Estimated by a model fitted to DFT

With ML-HSE06, we obtain for vanadium in an interstitial position paired with substitutional Hf on the Al site in θ-Al2O3 (remark: shallow levels aren't counted) a transition level above valence band (+1/0) of 5.11 eV.